Surrogate-model predictions for materials that may not exist (not calculations)

We ran ML-r2SCAN+D4 on Nb4Zn7Bi14O39 in P42/m and found that its estimated band gap is 1.86 eV.

When AgLa on amorphous Al2O3 with 7 O/nm² between them is calculated with ML-r2SCAN (remark: a learned potential made the glass), the unrelaxed work of separation is 3.01 J/m².

We ran ML-r2SCAN with HSE06 band edges on W2B on top of AlSb(110) (remark: this method failed a lab check) and found that its electron barrier is 0.74 eV.

We ran ML-r2SCAN on Zr3In on top of SiGe(001) and found that its interface energy is -0.49 J/m².

When amorphous SiO2/HfO2 with a mixed-oxide dipole layer (75% Mo, 25% Sn) is calculated with ML-r2SCAN (remark: a learned potential made the glass; this method failed a lab check; the HfO2 is largely crystalline), the threshold shift is -0.230 V.

When amorphous B0.52Ge0.38W0.06Al0.04O1.78 is calculated with ML-r2SCAN (remark: a learned potential made the glass), the static dielectric constant is 4.74.

We ran ML-r2SCAN+rVV10 on a (110)-oriented surface of cubic Co16Mn7TiSi8 in #225 and found that its work function is 4.78 eV.

When tetragonal As2H4C2N2O in #122 is calculated with ML-HSE06, the estimated band gap is 4.15 eV.

When tetragonal Mo3InZr10Se22 in #99 is calculated with ML-r2SCAN, the shear modulus is 25.9 GPa.

We ran ML-r2SCAN on monoclinic Ti3Hf2Si in #12 and found that its bulk modulus is 122 GPa.

We ran ML-r2SCAN with HSE06 band edges on VRh3 on top of β-Ga2O3(-201) (remark: this method failed a lab check) and found that its electron barrier is 0.31 eV.

We ran ML-r2SCAN on v_{Sr}⁰ in cubic PdSrAs in #198 (in the strontium-rich limit) and found that its defect formation energy is 3.49 eV.

When cubic PdCa8 in #225 is calculated with ML-PBEsol, the estimated band gap is 0.00 eV.

We ran an ML model of a dielectric-dependent hybrid + SOC on the KTaO3/SrSnO3 interface grown on SrTiO3(001) (remark: this method failed a lab check) and found that its hole barrier from the first layer into the second is 0.40 eV.

We ran ML-r2SCAN+rVV10 on the SrI2 homobilayer (remark: this method failed a lab check) and found that its work of separation is 0.180 J/m².

When orthorhombic Zn3Rh13 in #38 is calculated with ML-r2SCAN, the plasma frequency is 3.89 eV.

We ran ML-r2SCAN on orthorhombic Zn12Pt7 in #55 and found that its bulk modulus is 159 GPa.

We ran ML-r2SCAN on tetragonal Zn4Ag2Ca in #139 and found that its estimated band gap is 0.00 eV.

We ran ML-r2SCAN on Ba3Sr10Hf3As2Se16 in P21 and found that its energy of formation is -2.09 eV per atom.

When MgSi2Sn2Sb2O12 in P-1 is calculated with ML-r2SCAN, the electronic permittivity is 3.81.

We ran ML-r2SCAN on crystalline Ti3Hf in contact with amorphous ZrO2 (remark: a learned potential made the glass; this method failed a lab check) and found that its effective work function is 3.55 eV.

We ran ML-r2SCAN+rVV10 on amorphous Ge0.29As0.15Te0.56 (remark: a learned potential made the glass) and found that its Young's modulus is 22.9 GPa.

When triclinic Ti3Rh2Se7S in #1 is calculated with ML-r2SCAN, the shear modulus is 38.5 GPa.

When R-3m GeSb2Te4(0001) covered by P63/mmc La(0001), lattice match 2 is calculated with ML-r2SCAN+rVV10 (remark: this method failed a lab check), the work of separation is 1.83 J/m².